At the ML-r2SCAN level, Ca$_3$Zr (space group Pm$\bar{3}$m) shows a resistivity ρ at 300 K of 62 μΩ-cm.